Machine-learning estimates, not calculations

Crystal  Method  Remark  Work of separation [J/m²]
PdTe(10-10) [P6_3/mmc] on top of CaTiO3(010) [Pnma]  estimated r2SCAN+rVV10  this method failed a lab check: work of separation  0.47
V2GaC(10-10) [P6_3/mmc] on top of Ru2B3(10-10) [P6_3/mmc]  estimated r2SCAN+rVV10  -  3.41
Fm-3m Rb2PtCl6(110) on Pm-3m Ca3PN(110)  estimated r2SCAN+rVV10  -  1.4
I4/mcm CuAl2(211) on F-43m SiC(110)  estimated r2SCAN+rVV10  this method failed a lab check: work of separation  2.79
TiW(110) [Fd-3m] [bcc (110)] on top of MnIr(112) [P4/mmm]  estimated r2SCAN+rVV10  -  4.66
YPt2(100) [Fd-3m] on top of YIr2(100) [Fd-3m]  estimated r2SCAN+rVV10  -  5.01
AgAlS2(110) [I-42d] on top of Sr2Sn(001) [Pnma]  estimated r2SCAN+rVV10  -  1.1
Rh(111)–Li-terminated LiAlO2(101) interface  estimated r2SCAN+rVV10  this method failed a lab check: a work of adhesion's change between two substrates  0.8
ScAl3(100) [Pm-3m] on top of BaMoO4(001) [I4_1/a]  estimated r2SCAN+rVV10  this method failed a lab check: work of separation  1.17
MoGe2(001) [Pnma] on top of AcH2(111) [Fm-3m]  estimated r2SCAN+rVV10  -  2.12
Al(111)–LiTaO3(11−20) interface  estimated r2SCAN+rVV10  this method failed a lab check: a work of adhesion's change between two substrates  1.39
Cu3Ge(100) [Pmmn] on top of AcCl3(10-10) [P6_3/m]  estimated r2SCAN+rVV10  this method failed a lab check: work of separation  0.33